Estimates, from a fitted model

Table. ML-estimated highest optical phonon frequency [wavenumbers].
N2PdC2 | 2736
LaPS4 | 575
orthorhombic GeZr (space group Cmcm, No. 63) | 267
CsNSSi | 1181
Al1.8Fe0.2O3 | 854
MgMnO2 | 470
Ag2H6PtS6 | 1979
Ge3WO6 | 911
Hg3Mg2O5 | 684
Eu0.85Ca0.15 | 119
cubic CuS1.9Se0.1 (space group Pa-3, No. 205) | 467
Na0.33V2Rh1.5O3.5 | 647
AgLuP2Se6 | 466
B6O5 | 1363
BaCd2S3 | 295
HOSc | 1268